compound; method; valence offset (film less substrate) [eV]
MgGeP2(100)/ZnTe(100) junction; ML-r²SCAN+rVV10 with HSE06 band edges; -0.5
K2O(111)/rhombohedral GeTe(11-20) junction; ML-r²SCAN+rVV10 with HSE06 band edges; -0.1
Au2O3(010)/MgV2O6(10-1) junction; ML-r²SCAN+rVV10 with HSE06 band edges; 1.1
ZnSe(110)/BaNb2O6(010) junction; ML-r²SCAN+rVV10 with HSE06 band edges; 2.7
SrY2O4(101)/ThO2(110) junction; ML-r²SCAN+rVV10 with HSE06 band edges; 0.0
Ga2Te5(100)/cubic GeTe(110) junction; ML-r²SCAN+rVV10 with HSE06 band edges; -1.2
MgBe2N2(0001)/Si2N2O(110) junction; ML-r²SCAN+rVV10 with HSE06 band edges; 1.1
Pn-3m SiC2N4(110) on Fddd Sc2Te3(001); ML-r²SCAN+rVV10 with HSE06 band edges; -2.6